Estimated by a model fitted to DFT

Crystal  Space group  Case  Functional  Remark  Result
HfZrO4  Pc  Cu migration by the interstitial mechanism, ordered ferroelectric, charge -1  estimated hybrid DFT (HSE06)  -  migration barrier 1.2 eV
4H-carborundum  P6_3mc  beryllium atom occupying a silicon lattice site next to a vanadium atom occupying a silicon lattice site  surrogate hybrid DFT (HSE06)  -  pair binding energy (Be_Si′ + vanadium_Si^• → (Be_Si–vanadium_Si)^×, energy cost of separating the pair) 0.72 eV
wurtzite GaN  P63mc  Mg on Ga's site next to Na on Ga's site  surrogate hybrid DFT (HSE06)  -  pair binding energy (Mg_Ga′ + Na_Ga′′ → (Mg_Ga–Na_Ga)′′′, energy cost of separating the pair) -1 eV
hafnon (hafnium(IV) silicate)  -  barium atom occupying a silicon lattice site next to a silicon vacancy (Ba_Si–V_Si)  ML-estimated hybrid DFT (HSE06)  shallow levels aren't counted  (-/2-) charge transition level above the VBM 2.68 eV
GaAs (gallium monoarsenide)  -  zirconium atom occupying a gallium lattice site next to chlorine in an interstitial position (Zr_Ga–Cl_i)  estimated hybrid DFT (HSE06)  -  pair binding energy (Zr_Ga^• + Cl_i′ → (Zr_Ga–Cl_i)^×, energy cost of separating the pair) 0.66 eV
AlN (aluminium nitride)  -  bromine diffusing interstitially, +3 charge state  ML-estimated DFT (r2SCAN)  -  migration barrier 1.93 eV
quartz (silicon(IV) oxide)  P3_221  copper in an interstitial position next to sodium in an interstitial position (Cu_i–Na_i)  surrogate hybrid DFT (HSE06)  -  pair binding energy (Cu_i′ + Na_i′ → (Cu_i–Na_i)′′, energy cost of separating the pair) -0.01 eV
α-Al2O3  R-3c  Nb on Al's site next to interstitial Cu  ML-estimated hybrid DFT (HSE06)  -  pair binding energy (EF at the CBM, energy cost of separating the pair) 1.13 eV
HfO2  Pca21  Ag on Hf's site next to Zr on Hf's site  ML-predicted hybrid DFT (HSE06)  shallow levels aren't counted  (0/-) charge transition level above the VBM 0.92 eV
rhombohedral lanthanum aluminum oxide  -  calcium atom occupying a lanthanum lattice site next to a silicon atom occupying a lanthanum lattice site (Ca_La–Si_La)  ML-estimated hybrid DFT (HSE06)  -  pair binding energy (Ca_La′ + Si_La′ → (Ca_La–Si_La)′′, energy cost of separating the pair) 0.02 eV
CdTe  F-43m  P migration by the interstitial mechanism, zinc-blende, charge -1  estimated DFT (r2SCAN)  -  migration barrier 0.72 eV
C-type scandium(III) oxide  -  iron atom occupying a scandium lattice site next to a potassium atom occupying a scandium lattice site (Fe_Sc–K_Sc)  ML-hybrid DFT (HSE06)  -  pair binding energy (Fe_Sc^× + K_Sc′′ → (Fe_Sc–K_Sc)′′, energy cost of separating the pair) 0.49 eV
cubic diamond (carbon)  -  magnesium substitutional next to cobalt in an interstitial position (Mg_C–Co_i)  surrogate hybrid DFT (HSE06)  -  pair binding energy (EF at the VBM, energy cost of separating the pair) 1.43 eV
quartz-type germanium oxide  -  lithium atom occupying a germanium lattice site next to an yttrium atom occupying a germanium lattice site (Li_Ge–Y_Ge)  ML-estimated hybrid DFT (HSE06)  shallow levels aren't counted  (+/0) charge transition level above the VBM 1.35 eV
rutile (titanium(IV) oxide)  -  beryllium atom occupying a titanium lattice site next to a lanthanum atom occupying a titanium lattice site (Be_Ti–La_Ti)  ML-estimated hybrid DFT (HSE06)  -  pair binding energy (Be_Ti′′ + La_Ti′ → (Be_Ti–La_Ti)′′′, energy cost of separating the pair) 0.29 eV
zinc-blende SiGe  F-43m  S on Si's site next to Zn on Ge's site, an ordered alloy  ML-predicted hybrid DFT (HSE06)  -  pair binding energy (neutral pair from neutral constituents, energy cost of separating the pair) 3.13 eV
InP (indium monophosphide)  -  gallium atom occupying a phosphorus lattice site next to an yttrium atom occupying an indium lattice site (Ga_P–Y_In)  ML-hybrid DFT (HSE06)  -  pair binding energy (Ga_P^× + Y_In^× → (Ga_P–Y_In)^×, energy cost of separating the pair) 0.17 eV
Si2N2O (disilicon dinitride oxide)  Cmc2_1  iron atom occupying a silicon lattice site next to an indium atom occupying a silicon lattice site (Fe_Si–In_Si)  surrogate hybrid DFT (HSE06)  -  pair binding energy (Fe_Si^× + In_Si^× → (Fe_Si–In_Si)^×, energy cost of separating the pair) 0.55 eV
molybdenite (molybdenum(IV) sulfide)  P6_3/mmc  iron atom occupying a molybdenum lattice site next to a sulfur vacancy (Fe_Mo–V_S)  ML-predicted hybrid DFT (HSE06)  -  pair binding energy (EF at midgap, energy cost of separating the pair) 0.09 eV
hexagonal lanthanum(III) oxide  -  molybdenum atom occupying a lanthanum lattice site next to a zirconium atom occupying a lanthanum lattice site (Mo_La–Zr_La)  ML-predicted hybrid DFT (HSE06)  shallow levels aren't counted  (4+/3+) charge transition level above the VBM 2.27 eV
ZnS (zinc(II) sulfide)  F-43m  tin diffusing interstitially, zinc-blende, +1 charge state  ML-DFT (r2SCAN)  -  migration barrier 0.9 eV
BN (boron nitride)  F-43m  beryllium atom occupying a boron lattice site next to a chlorine atom occupying a nitrogen lattice site (Be_B–Cl_N)  surrogate hybrid DFT (HSE06)  -  pair binding energy (Be_B′ + Cl_N^× → (Be_B–Cl_N)′, energy cost of separating the pair) 0.88 eV
GaP (gallium monophosphide)  -  silver atom occupying a gallium lattice site next to a carbon atom occupying a phosphorus lattice site (Ag_Ga–C_P)  estimated hybrid DFT (HSE06)  shallow levels aren't counted  (-/2-) charge transition level above the VBM 0.71 eV
2H-tungsten(IV) sulfide  P6_3/mmc  lithium atom occupying a tungsten lattice site next to a phosphorus atom occupying a sulfur lattice site (Li_W–P_S)  ML-predicted hybrid DFT (HSE06)  shallow levels aren't counted  (-/2-) charge transition level above the VBM 0.86 eV